1. PdS2 monolayer/MoSi2(110): ML-r2SCAN+rVV10 with HSE06 band edges (remark: this method failed a lab check) electron Schottky barrier 0.7 eV
2. Sr2Ca4MoW2O15 (space group Cc): ML-HSE06 estimated bandgap 4.1 eV
3. TiCoSb (space group F-43m): ML-HSE06 clamped-ion dielectric permittivity ε(∞) 17
4. Y2Au6Sn (space group Fm-3m): ML-r2SCAN estimated bandgap 0.0 eV
5. Y6MgSn3Sb4 (space group Imma): ML-HSE06 estimated bandgap 0.0 eV
6. CsYBeSe3 (space group Cmcm), V on Y's site: ML-r2SCAN+rVV10 with HSE06 band edges (remark: further charges may be stable) donor level (+/0) above E_v 0.5 eV
7. non-crystalline SiBaZrON (26.9 at.% Si, 7 at.% Ba, 5.1 at.% Zr, 41.5 at.% O and 19.5 at.% N): ML-r2SCAN (remark: a learned potential made the glass) DC dielectric constant 10
8. Cs2Sn(OH)6 (space group R-3), at 300 K: ML-r2SCAN isotopically pure lattice thermal conductivity 1.7 W/m-K
9. In0.25Ga0.75As0.8125P0.1875/GaAs0.1875Sb0.8125 (substrate: GaSb(001)): ML-HSE06 + spin-orbit coupling (remark: this method failed a lab check) conduction band discontinuity ΔE_c (positive if higher in the second layer) 0.5 eV
10. bilayer TaRuTe4: ML-r2SCAN+rVV10 (remark: this method failed a lab check) work of separation 0.36 J/m^2
11. PrPt2Ga3 (space group P6/mmm): ML-PBEsol rigidity modulus 59 GPa
12. Y2MgSe4 (space group Fd-3m), Al on Mg's site: ML-r2SCAN+rVV10 with HSE06 band edges (remark: further charges may be stable) donor level (+/0) above E_v 2.1 eV